According to ML-r2SCAN with HSE06 band edges, selenium incorporated on the antimony sublattice in Ra4Sb2O9 [P6_3/m] (remark: further charges may be stable) has a transition level ε(+1/0) measured from the VBM of 2.4 eV.

At the ML-r²SCAN level, FClZnGe2 [P1] shows a compression modulus of 19 GPa.